Estimates, from a fitted model

# ML-estimated Debye temperature [K]; ML-estimated fusion temperature [K]; ML-estimated bulk modulus [GPa]; ML-estimated elastic modulus [GPa]; ML-estimated maximum zone-centre phonon frequency [cm⁻¹]
MoSm3O6Cl3 (P63/m): 341 1597 102 122 760
Si2RhHo: 349 1934 145 170 400
Pb0.97Cu0.03Se: 163 1290 51 65 43
Ta0.7Mn0.3: 310 2186 224 236 280
Ba3Sb2: 158 1617 29.4 37.8 130
F2: 157 78.0 4.01 8.9 1100
Hf2Zn: 274 1745 112 148 180
Pd5In4Ba5: 172 1097 44.7 48.7 160
H3Zn2PO6: 393 933 59 64 3000
Ca0.14Sr0.86Pd3P: 230 1461 108 113 330
PdMg2Pr: 227 1122 58 58 250
MgSrSi3: 386 1209 62 83 420
Sb0.85P0.15: 207 795 40.0 59 220
Ta2Ir5Hf3: 262 2740 246 244 210
La3O6Rb: 322 2029 85 103 600
In5CuDy: 220 956 64 80 180
Ca2Cu2NiSe2O2: 254 1462 69 91 530
Yb2FeSe4: 202 1515 59 59 230
Pt7La2: 236 2153 165 173 190
CsMgF3: 324 1124 44.4 65 460
Sm0.8Sr0.2Rh3: 270 1812 154 165 250
Hg20Rh8O19: 167 1006 71 60 600
C0.99B0.01: 2090 2280 425 1065 1400
ZrV2Rh2Pd2As4: 296 1444 153 160 320